# Estimates from a network trained on simulations (not calculations)

an ML model of a dielectric-dependent hybrid+SOC gives the potassium tantalate/barium stannate heterojunction, strained to KNb₀.₇₅Sb₀.₂₅O₃ (001) (remark: this method failed a lab check) a band offset VBM(KTaO₃) − VBM(BaSnO₃) of 0.33 eV.

ML-r2SCAN+U predicts that Tc₃ICl₆O₆ (#9) has a formation enthalpy of -1.10 eV per atom.

ML-HSE06 predicts that Co₃SnAs₂₄Pd₄ (#12) has an estimated VBM–CBM gap of 0.00 eV.

ML-r2SCAN+rVV10 with HSE06 band edges predicts that Si_P in Ba₃Sn₂P₄ (#14) (in the growth limit that most favours this defect) (remark: further charges may be stable) has a defect formation enthalpy with the Fermi energy at midgap of 1.67 eV.

ML-r²SCAN gives Tm₄Ge₅SeO₁₉ (#189) (remark: without LO-TO splitting) an ω_max(Γ) of 902 cm⁻¹.

ML-r²SCAN gives Pa2Ge3SbCl2O12F (C2/m) a m_e* of 15.3 m_e.

ML-r2SCAN with HSE06 band edges predicts that Hf5Ga3 on Si(111), with segregated Pt (remark: this method failed a lab check) has an n-type Schottky barrier height of 0.44 eV.

ML-r2SCAN with HSE06's shift gives a-Zn₀.₄₁W₀.₃Ga₀.₂₉O₁.₇₅ (remark: a learned potential made the glass; this method failed a lab check) an estimated Tauc gap of 4.09 eV.